Surrogate-model predictions for materials that may not exist:

According to ML-RPBE, a (001) slab of VW [P4/nmm, no. 129] has a CO adsorption energy (RPBE) of -2.7 eV.
According to an ML model of the study of adsorption in HSE06+D4 (starting from r²SCAN's structures), a (011) slab of HgLaRbTe3 [Cmcm, no. 63] has an OH adsorption energy (HSE06+D4) of 0.3 eV.
At the ML-RPBE level, a (20-3) slab of AuHf4Si4 [C2/m, no. 12] shows a RPBE ΔE_ads(*H) of -0.4 eV.
According to an ML model of the study of adsorption in HSE06 (starting from r²SCAN's structures), a (100) slab of PdLi [P4/mmm, no. 123] has an O adsorption energy (HSE06) of -0.1 eV.
According to an ML model of the study of adsorption in HSE06+D4 (starting from r²SCAN's structures), a (010) slab of Sc5Ge4 [Cmce, no. 64] has an O adsorption energy (HSE06+D4) of -2.4 eV.
According to an ML model of the study of adsorption in HSE06 (starting from r²SCAN's structures), a (103) slab of CuMn3Y2Ge4 [P-4m2, no. 115] has a H adsorption energy (HSE06) of -0.2 eV.
At the ML-r²SCAN level, a (013) slab of ZrSc2N2 [Immm, no. 71] shows a r²SCAN adsorption energy of H of -1.0 eV.
According to an ML model of the study of adsorption in HSE06+D4 (starting from r²SCAN's structures), a (001) slab of ZnIrNi3La [P2/m, no. 10] has a H adsorption energy (HSE06+D4) of -1.0 eV.